# Estimates from a network trained on simulations for real and hypothetical materials

1L-PtTe$_2$ in contact with Ru(10$\bar{1}$0) was studied in ML-r2SCAN+rVV10 with HSE06 band edges (remark: this method failed a lab check), where its electron barrier equals 1.10 eV.